ML estimates for known or invented materials:

We ran ML-r2SCAN+rVV10 with HSE06 band edges on tetragonal tantalum dioxide (110)/cubic lithium antimonide (100) (remark: this method failed a lab check) and found that its n-SBH is 1.1 eV.
We ran ML-r2SCAN+rVV10 with HSE06 band edges on fcc cobalt (110)/α-BiNbO₄ (010) (remark: this method failed a lab check) and found that its n-SBH is 1.4 eV.
We ran ML-r2SCAN+rVV10 with HSE06 band edges on MoSi2-type TaNi₂ (112)/rock-salt magnesium oxide (100), coincidence cell 2 (remark: this method failed a lab check) and found that its n-SBH is 2.7 eV.
When fcc silver (111)/pyrochlore gadolinium titanate (110) is calculated with ML-r2SCAN+rVV10 with HSE06 band edges (remark: this method failed a lab check; 4f levels left out), the n-SBH is 1.1 eV.
We ran ML-r2SCAN+rVV10 with HSE06 band edges on L12 VRh₃ (110)/β-TeO₃ (011̄2) (remark: this method failed a lab check) and found that its n-SBH is -0.2 eV.
When fcc copper (100)/perovskite yttrium scandate (001) is calculated with ML-r2SCAN+rVV10 with HSE06 band edges (remark: this method failed a lab check), the n-SBH is 3.1 eV.
When titanium disilicide (010) (Fddd)/rock-salt magnesium oxide (100), coincidence cell 2 is calculated with ML-r2SCAN+rVV10 with HSE06 band edges (remark: this method failed a lab check), the n-SBH is 3.2 eV.
When MAX-phase Ti₂AlN (0001)/zinc-blende aluminum antimonide (111)B is calculated with ML-r2SCAN+rVV10 with HSE06 band edges (remark: this method failed a lab check), the n-SBH is 1.1 eV.
We ran ML-r2SCAN+rVV10 with HSE06 band edges on Pm-3m FeCo(110) on I-42d SiO2(100) (remark: this method failed a lab check) and found that its n-SBH is 3.3 eV.
We ran ML-r2SCAN+rVV10 with HSE06 band edges on cubic titanium nitride (100)/fluorite-type mercuric fluoride (111) (remark: this method failed a lab check) and found that its n-SBH is -0.1 eV.
When fcc palladium (100)/trigonal SrMg₂Bi₂ (101̄1) is calculated with ML-r2SCAN+rVV10 with HSE06 band edges (remark: this method failed a lab check), the n-SBH is 0.5 eV.
When bcc tungsten (110)/orthorhombic ruthenium diphosphide (101) is calculated with ML-r2SCAN+rVV10 with HSE06 band edges (remark: this method failed a lab check), the n-SBH is 0.4 eV.